Machine-learning estimates, not calculations

Task: estimate the ML-HSE06 result for the first-neighbour pair formed by a single Si vacancy and Pt at a site normally held by C in 3C-SiC (remark: shallow levels aren't counted).
Answer: +2/+1 level below the conduction band minimum 1.51 eV